Machine-learning estimates for real and hypothetical materials:

With ML-r2SCAN with HSE06 band edges, we obtain for the EuSi2/β-Ga2O3(001) interface (remark: this method failed a lab check) a ΦBn of -0.06 eV.
With ML-r2SCAN with HSE06 band edges, we obtain for As_i in cubic gallium arsenide [F-43m] (remark: further charges may be stable) a charge-state transition level (−/0) referenced to the VBM of 0.95 eV.
Calculations on monoclinic lithium metagermanate [C2/m] with ML-r2SCANh yield an estimated band gap of 6.30 eV.
With ML-r2SCAN+rVV10 with HSE06 band edges, we obtain for Yb3Si5(10-10) [P-62m]/CaCd2As2(0001) [P-3m1], coincidence cell 2 (remark: this method failed a lab check) a ΦBn of 0.61 eV.
Calculations on hexagonal C2 Mo1 W1 (10-14) [P63/mmc] with ML-r²SCAN yield an electron work function of 4.53 eV.
Calculations on the Ta(111)/single-layer HfSe2 junction with ML-r2SCAN+rVV10 yield an energy per unit area to separate the interface into unrelaxed slabs of 1.89 J/m².
With ML-HSE, we obtain for triclinic Ba5 In1 Li1 Sn1 Te8 [P1] an estimated band gap of 1.90 eV.
Calculations on monoclinic Co1 Ga1 O6 Te1 [Cc] with ML-r2SCAN+U yield a hole effective mass of 4.4 m_e.
Calculations on hexagonal Bi2 Pt3 Sb2 [P63/mmc] with ML-r²SCAN yield a shear modulus of 25.2 GPa.
Calculations on orthorhombic B2 La1 Nb1 O6 [Pmn21] with ML-r²SCAN yield a hole effective mass of 4.2 m_e.
With ML-HSE, we obtain for rhombohedral As2 S1 Sb2 Te5 [R3m] an estimated band gap of 0.52 eV.
Calculations on V_B^× in orthorhombic B4 Zr3 [Immm] (B-rich chemical potentials) with ML-r²SCAN yield a formation energy of 2.87 eV.